Machine-learning estimates, not calculations

{"formula": "P21/c As2Se3(010) on R-3m RbLuS2(10-14)", "xc": "ML-predicted r2SCAN+rVV10", "ideal work of separation (W_sep) [J/m²]": 0.36}
{"formula": "P-62m Pd2Ge(11-21)/Pnma Mg2SiO4(100) interface", "xc": "ML-predicted r2SCAN+rVV10", "remark": "this method failed a lab check: work of separation", "ideal work of separation (W_sep) [J/m²]": 1.04}
{"formula": "P-6m2 NbN(10-10)/P-3m1 Ba3MgNb2O9(01-11) interface", "xc": "ML-predicted r2SCAN+rVV10", "remark": "this method failed a lab check: work of separation", "ideal work of separation (W_sep) [J/m²]": 1.76}
{"formula": "Ce(001) on top of Li2O(110)", "xc": "ML-predicted r2SCAN+rVV10", "remark": "this method failed a lab check: a work of adhesion's change between two substrates", "separation work [J/m²]": 1.16}
{"formula": "P63/mmc Nb2GaC(0001)/P21/c La2SiO5(010) interface", "xc": "ML-predicted r2SCAN+rVV10", "remark": "this method failed a lab check: work of separation", "ideal work of separation (W_sep) [J/m²]": 1.5}
{"formula": "Cr(110) on top of PdSi(111)", "xc": "ML-predicted r2SCAN+rVV10", "remark": "this method has passed no lab check, and failed one on pairs that react", "separation work [J/m²]": 3.55}
{"formula": "La(111) on top of SnO2(110)", "xc": "ML-predicted r2SCAN+rVV10", "remark": "this method failed a lab check: a work of adhesion's change between two substrates", "separation work [J/m²]": 3.16}
{"formula": "CuAu(101) on AlN(10−10) (wurtzite structure)", "xc": "ML-predicted r2SCAN+rVV10", "remark": "this method failed its lab check", "separation work [J/m²]": 1.93}
{"formula": "I4/mmm MoSi2(001)/R-3c Ni3C(10-14) interface", "xc": "ML-predicted r2SCAN+rVV10", "ideal work of separation (W_sep) [J/m²]": 4.76}
{"formula": "P-6m2 TaN(10-10) on P4/mmm Sr2Nb5O9(001)", "xc": "ML-predicted r2SCAN+rVV10", "ideal work of separation (W_sep) [J/m²]": 2.03}
{"formula": "Ni(111) on top of B-ended HfB2(0001)", "xc": "ML-predicted r2SCAN+rVV10", "remark": "this method has passed no lab check, and failed one on pairs that react", "separation work [J/m²]": 5.24}
{"formula": "P4/mmm FePd(101)/P-3m1 Mg3Sb2(10-11) interface", "xc": "ML-predicted r2SCAN+rVV10", "remark": "this method failed a lab check: work of separation", "ideal work of separation (W_sep) [J/m²]": 1.54}